A fitted model's guesses for real and hypothetical materials:

At the ML-r²SCAN+rVV10 level, amorphous (B$_2$O$_3$)$_{0.67}$(P$_2$O$_5$)$_{0.33}$ (remark: a learned potential made the glass) shows a density ρ of 2.2 g/cm³. At the ML-r²SCAN+U level, monoclinic manganous pyrophosphate (Mn$_2$P$_2$O$_7$) [C2/m, no. 12] shows a bulk modulus B of 128 GPa.